Estimated by a model fitted to DFT

[estimated r²SCAN+rVV10] SmRh(111)/magnesium stannide (111) (remark: this method failed a lab check: work of separation): work of separation = 2.4 J m-2
[estimated r²SCAN+rVV10] copper(111)/cobalt(II) fluoride (100) (remark: this method failed a lab check: work of separation): work of separation = 0.7 J m-2
[estimated r²SCAN+rVV10] neodymium orthoborate (100)/aluminum phosphate (0001): work of separation = 2.2 J m-2
[estimated r²SCAN+rVV10] Fm-3m ScB12(110) on Ama2 Sr2SnS4(010) (remark: this method failed a lab check: work of separation): work of separation = 1.5 J m-2
[estimated r²SCAN+rVV10] Pd₇Se₂(101̄)/zinc aluminum selenide (100) (remark: this method failed a lab check: work of separation): work of separation = 1.2 J m-2
[estimated r²SCAN+rVV10] Fm-3m LaSb(100) on Fd-3m ScNi2(110): work of separation = 2.2 J m-2
[estimated r²SCAN+rVV10] Pm-3m Ni3Ge(110) on Fd-3m Lu2Ti2O7(110) (remark: this method failed a lab check: work of separation): work of separation = 1.7 J m-2
[estimated r²SCAN+rVV10] lanthanum tristannide (100)/titanium trialuminide (101): work of separation = 2.4 J m-2